Estimates for ideal, clean interfaces

crystal  functional  remark  work of separation [J/m2]
WN (0001)/cubic ZrO2 (110) interface  ML-predicted r²SCAN+rVV10  this method failed a lab check: work of separation  2.42